formula; functional; remark; φBn [eV]
Ga2AsSb (110) contacted by Pt7Cu; ML-r²SCAN with HSE06 band edges; this method failed a lab check; 0.19
germanium (001) contacted by IrGa; ML-r²SCAN with HSE06 band edges; this method failed a lab check; 0.61
ZrIr3 on InP(110); ML-r²SCAN with HSE06 band edges; this method failed a lab check; 0.32
TaRh3 on AlN(0001); ML-r²SCAN with HSE06 band edges; this method failed a lab check; 3.25
Au3Zn on AlN(000-1); ML-r²SCAN with HSE06 band edges; this method failed a lab check; 3.50
PdPb2 on AlN(000-1); ML-r²SCAN with HSE06 band edges; this method failed a lab check; 3.75
Zr2Cu on InGaAs2(001); ML-r²SCAN with HSE06 band edges; this method failed a lab check; -0.20
InGaAs2 (110) contacted by Ti2Ga; ML-r²SCAN with HSE06 band edges; this method failed a lab check; -0.21
Nb3Ir on ZnO(000-1); ML-r²SCAN with HSE06 band edges; this method failed a lab check; 0.21
H-terminated diamond (111) contacted by PtGa2; ML-r²SCAN with HSE06 band edges; this method failed a lab check; 4.80
YAu on H-terminated diamond(001); ML-r²SCAN with HSE06 band edges; this method failed a lab check; 3.79
SiGe (001) contacted by ScNi; ML-r²SCAN with HSE06 band edges; this method failed a lab check; 0.33
aluminum phosphide (001) contacted by scandium monogermanide; ML-r²SCAN with HSE06 band edges; this method failed a lab check; 0.33
SiGe (001) contacted by ruthenium; ML-r²SCAN with HSE06 band edges; this method failed a lab check; 0.71
Fe on c-BN(001); ML-r²SCAN with HSE06 band edges; this method failed a lab check; 3.28
ZrCu5 on CdTe(001); ML-r²SCAN with HSE06 band edges; this method failed a lab check; 0.37
Ga2AsSb (001) contacted by YAg; ML-r²SCAN with HSE06 band edges; this method failed a lab check; -0.19
zinc oxide (0001) contacted by NiGa; ML-r²SCAN with HSE06 band edges; this method failed a lab check; 0.20
3C-SiC (110) contacted by TiPdGe; ML-r²SCAN with HSE06 band edges; this method failed a lab check; 0.35
diamond (111) contacted by nickel monoboride; ML-r²SCAN with HSE06 band edges; this method failed a lab check; 4.49
4H-SiC (000-1) contacted by BaSi6; ML-r²SCAN with HSE06 band edges; this method failed a lab check; 1.56
CuAl2 on GaAs(001); ML-r²SCAN with HSE06 band edges; this method failed a lab check; 0.58
aluminum nitride (000-1) contacted by Lu5Si3; ML-r²SCAN with HSE06 band edges; this method failed a lab check; 2.28
cadmium sulfide (000-1) contacted by AuGa2; ML-r²SCAN with HSE06 band edges; this method failed a lab check; 0.25